Predictions of a model fitted to DFT for possibly hypothetical materials (not simulated directly)

| crystal | functional | remark | work of separation per unit area [J/m²] |
|---|---|---|---|
| Fm-3m Yb(110) on F-43m AlSb(110) | ML-r²SCAN+rVV10 | this method failed a lab check | 1.78 |